These notes report only estimates from a machine-learned model of what the named methods would give, not calculations or measurements. Some random noise has been added.

[estimated HSE06] The neutral complex binding energy for substitutional vanadium on the Si site and the Na_i defect side by side in SiGe, ordered as zinc blende (the real alloy is random) is 0.8 eV.
Method: estimated HSE06; property: binding energy (energy released when two neutral defects form a neutral pair); structure: the Be-on-Si substitution adjacent to Mn on the Ge sublattice in SiGe (F-43m); value: 0.7 eV.
The estimated HSE06 pair dissociation energy (energy needed to split the neutral pair into isolated neutral defects) for a pair of adjacent defects in SiGe, ordered as zinc blende (the real alloy is random) comprising Co on the Ge sublattice and substitutional Mg on the Si site is 0.7 eV.
With the estimated HSE06 functional, the defect-pair binding energy (all species neutral, positive for attraction) for the P_Ge substitutional defect next to a single Cr interstitial in Ge (Fd-3m) works out to about 0.6 eV.
For the 1NN complex of N on the Si sublattice with an interstitial Al atom in SiGe, the pair binding strength (energy by which the neutral pair lies below its separate neutral constituents) at the estimated HSE06 level of theory is 3.24 eV.
Question: For interstitial Pt paired with the Se-on-Si substitution at nearest-neighbour distance in SiGe, ordered as zinc blende (the real alloy is random), what is the neutral-pair binding energy (positive when the pair is more stable than its separate neutral parts) in estimated HSE06? Answer: 0.58 eV.
The estimated HSE06 number for the incremental interstitial binding energy of Ge containing one Zr atom in an interstitial position attached to a vacancy whose nearest neighbours include three P (remark: all defects neutral) is about 3.5 eV.
For the first-neighbour pair formed by Br at a site normally held by Ge and the Sb_Si substitutional defect in SiGe, ordered as zinc blende (the real alloy is random), the pair binding strength (energy by which the neutral pair lies below its separate neutral constituents) expected from estimated HSE06 is 1.2 eV.
The estimated HSE06 trap binding energy (last interstitial only, all species neutral, positive if trapped) for one vanadium atom in an interstitial position bound to a vacancy decorated with two Se on adjacent substitutional sites in germanium is 2.3 eV.
Applied to the complex formed when the Cu interstitial joins the dopant-decorated vacancy Sb2V in silicon, estimated HSE06 gives the trapping energy (energy released when the neutral cluster binds one more neutral interstitial) as 3.16 eV.
For a cluster of two B and two N substituted next to a vacancy in silicon, we find the estimated HSE06 total binding energy (neutral cluster relative to all its separate neutral parts, positive if bound) to be 6.2 eV.
